formula; space group; theory; remark; result
amorphous tin indium lutetium oxide (In/(Sn+In+Lu) = 0.35, Lu/(Sn+In+Lu) = 0.19); -; ML-DFT (r2SCAN); a learned potential made the glass; static dielectric constant 15.4
La-Zn-Mn compound La2Zn2Mn; #12; ML-DFT (r2SCAN); -; bulk modulus 45.8 GPa